Machine-learning estimates, not calculations

Q: What does ML-r2SCAN+rVV10 give for a Pb (001) coating on CrB-structured NbB (111) (remark: this method has passed no lab check, and failed one on pairs that react)?
A: The separation work is 1.8 J/m2.

Q: What does ML-r2SCAN+rVV10 give for Pb(111) on LaPO4(001) (monazite structure) (remark: this method failed a lab check: a work of adhesion's change between two substrates)?
A: The separation work is 0.4 J/m2.

Task: estimate the ML-r2SCAN+rVV10 result for the ZrB2 (11-20)/Sr3V2O8 (01-12) interface (remark: this method failed a lab check: work of separation).
Answer: ideal work of separation (W_sep) 1.96 J/m2

Task: estimate the ML-r2SCAN+rVV10 result for the TbZn (100)/PdGe (011) interface.
Answer: ideal work of separation (W_sep) 2.91 J/m2

Q: What does ML-r2SCAN+rVV10 give for the CoSi (110)/MoSi2 (101) interface?
A: The ideal work of separation (W_sep) is 3.51 J/m2.

Task: estimate the ML-r2SCAN+rVV10 result for the Ca (100)/Cs (100) interface.
Answer: ideal work of separation (W_sep) 0.33 J/m2

Task: estimate the ML-r2SCAN+rVV10 result for a Sr (111) coating on N-ended antiperovskite-structured Ti3AlN (111) (remark: this method has passed no lab check, and failed one on pairs that react).
Answer: separation work 1.83 J/m2

Q: What does ML-r2SCAN+rVV10 give for Pm-3m KMgF3(100) on I-42m Cu2CdSiTe4(001)?
A: The ideal work of separation (W_sep) is 0.26 J/m2.